{"formula": "Sn₃O₅", "sg": "C2/c", "xc": "ML-r2SCAN+rVV10", "formation energy per atom [eV/atom]": -1.78}
{"formula": "Pb3GeO4", "sg": "P1", "xc": "ML-r2SCAN+rVV10", "formation energy per atom [eV/atom]": -1.32}
{"formula": "Li₂Bi₁₄Pb₇Se₃₀", "sg": "I4cm", "xc": "ML-r2SCANh", "formation energy per atom [eV/atom]": -0.52}
{"formula": "Sc2O2Se", "sg": "P63/mmc", "xc": "ML-r2SCAN+rVV10", "formation energy per atom [eV/atom]": -3.24}